Approximate values: calculated results with some random noise added.

The approximate HSE06 hybrid DFT number for the metastable (+5/+4) level's depth below the conduction band minimum of C on O's site next to N on O's site in monoclinic ZrO2 (P21/c) (remark: a level of C_O–N_O may be missing) is about 1.70 eV.
If approximate HSE06 hybrid DFT is used for Ge on Si's site next to interstitial H in α-quartz SiO2 (P3221), the resulting metastable (0/-1) level's depth below the conduction band minimum is about 3.3 eV.
Note on the vacancy–C complex (V_{O}–C_{Al}) in α-alumina (R-3c, no. 167) (remark: C_Al–v_O(-4) can rearrange into a lower defect; C_Al–v_O(-4) may not be converged; C_Al–v_O can rearrange into a lower defect; the host may rearrange around C_Al–v_O(-4)): metastable (-3/-4) level's depth below the conduction band minimum with approximate HSE06 hybrid DFT is about 1.4 eV.
Checked the approximate HSE06 hybrid DFT metastable (0/-1) level's depth below the conduction band minimum for the F–C complex (F_{O}–C_{O}) in c-indium oxide and got 0.26 eV.
The approximate HSE06 hybrid DFT number for the metastable (-3/-4) level's depth below the conduction band minimum of the H–Ti complex (H_{i}–Ti_{Hf}) in hafnium oxide (HfO2) (Pca2_1, no. 29) is 0.2 eV.
Density functional theory with approximate HSE06 hybrid DFT puts the metastable (0/-1) level's depth below the conduction band minimum for the P–Hf complex (P_{Ge}–Hf_{Ge}) in hexagonal germanium dioxide (remark: the host may rearrange around Hf_Ge–P_Ge(-1)) at about 0.3 eV.
